Machine-learning estimates for real and hypothetical materials:

Formula & Method & Remark & Result \\
\hline
β-AlIn$_{0.25}$Ga$_{0.75}$O$_3$/β-Al$_{0.75}$In$_{0.5}$Ga$_{0.75}$O$_3$ grown on β-In$_{0.25}$Ga$_{1.75}$O$_3$(010) & an ML model of a dielectric-dependent hybrid + spin-orbit coupling & this method failed a lab check & valence band offset of β-AlIn$_{0.25}$Ga$_{0.75}$O$_3$ with respect to β-Al$_{0.75}$In$_{0.5}$Ga$_{0.75}$O$_3$ -0.1 eV \\
amorphous Sc$_{0.92}$Ge$_{0.08}$O$_{1.54}$ & ML-r2SCAN+rVV10 & a learned potential made the glass & dens. 3.9 g cm⁻³ \\